## CaW6O12 in R-3, (10-11) surface
ML-r²SCAN results
ionization potential: 5.17 eV

## 4H SiC(0001)A on Pnma BaCu2Se2(100)
ML-r2SCAN+rVV10 with HSE06 band edges results
valence offset (film less substrate): -0.74 eV

## a-Ge20Se61Te19
ML-r2SCAN+rVV10 results
remark: a learned potential made the glass
formation energy: -0.09 eV/atom

## LuZrCo8Hg2 in P6/mmm
ML-r²SCAN results
predicted band gap: 0.00 eV

## amorphous 53.7SnO2–32WO3–14.3In2O3 (mol%)
ML-r2SCAN+rVV10 results
remark: a learned potential made the glass
Young's modulus: 92 GPa

## HfZrMgC2N(10-11) surface in P63mc
ML-r²SCAN results
surface energy: 1.89 J/m²

## NaxAg1−xTaO3 (x = 0.5)–NaNbO3 heterointerface on a (001) GdScO3 substrate
an ML model of a dielectric-dependent hybrid + spin-orbit coupling results
remark: this method failed a lab check
hole barrier from the first layer into the second: 0.37 eV

## Gd3RuO6 in Ia-3, neutral vacant Gd site (Va_Gd), Gd-rich
ML-r²SCAN results
defect formation energy: 9.02 eV

## SrZr(BO3)2 in P-31c
ML-r²SCAN results
hole mass: 2.42 m_e

## Hf2ZrIn3 in P-3m1
ML-GGA-PBEsol results
resistivity at 300 K: 24.3 μΩ cm

## Cs3Ca2F7 in P42/mnm
ML-r²SCAN results
predicted band gap: 7.15 eV

## NiSc2ZrO6 in C2/m
ML-r²SCAN results
predicted band gap: 2.54 eV

## Cu2InGaTe4 in I-42m, Cu vacancy diffusion, ion charge: 1, path: the easiest
ML-r2SCAN+rVV10 on a learned potential's paths results
migration barrier: 1.02 eV

## Y2Pt2In in C2/c
ML-r²SCAN results
predicted band gap: 0.00 eV

## β-(AlxGa1−x)2O3 (x = 0.25)–β-(InxGa1−x)2O3 (x = 0.25) heterointerface on a (−201) β-In0.25Ga1.75O3 substrate
an ML model of a dielectric-dependent hybrid + spin-orbit coupling results
remark: this method failed a lab check
hole barrier from the first layer into the second: -0.20 eV

## film of tetragonal La2Pd2O5(110) on orthorhombic SrGd2O4(001)
ML-r2SCAN+rVV10 results
remark: this method failed a lab check
work of separation: 1.40 J/m²